Estimates for ideal, clean interfaces

Formula, Functional, Remark, Interfacial work of separation [J m-2]
film of ytterbium disilicide (112̄0) on rubidium hexachlorotellurate (100), ML-r2SCAN+rVV10, this method failed a lab check: work of separation, 0.33
P2/c InNbO4(110) on Pnma GdAlO3(100), ML-r2SCAN+rVV10, -, 1.95
film of Ti₄O₅(101) on ThNi₂(101̄0), ML-r2SCAN+rVV10, -, 3.91
AgMg(110) on LaGaO3(100) (orthorhombic perovskite structure), ML-r2SCAN+rVV10, this method failed a lab check: a work of adhesion's change between two substrates, 1.36
Fm-3m Cu(111) on R-3m B13C2(0001), ML-r2SCAN+rVV10, -, 3.24
film of titanium digermanide (111) on tantalum dioxide (100), ML-r2SCAN+rVV10, -, 1.26
P21/c TlAsS2(001) on Fm-3m GeTe(100), ML-r2SCAN+rVV10, -, 0.33
Y(0001) on LaB6(111) (calcium hexaboride structure), ML-r2SCAN+rVV10, "this method has passed no lab check, and failed one on pairs that react", 2.31